Crystal	Symmetry	Case	Method	Remark	Result
NaC2O2	P21/c	-	ML-r2SCAN	-	ε(0) 5.7
Co(10$\bar{1}$0)–ML TiS$_3$ interface	-	-	ML-r2SCAN+rVV10 with HSE06 band edges	this method failed a lab check	n-type barrier height 0.1 eV
Bi$_2$S$_6$O$_{21}$	P$\bar{1}$, no. 2	nitrogen-for-oxygen substitution	ML-r2SCAN with HSE06 band edges	further charges may be stable	trap level E$_t$ − E$_v$ (+1/0) 0.8 eV
In0.3125Ga0.6875Sb/AlAs0.3125Sb0.6875 on InP(001)	-	-	ML-HSE06 + spin-orbit coupling	this method failed a lab check	E$_c$(second layer) - E$_c$(first layer) 0.2 eV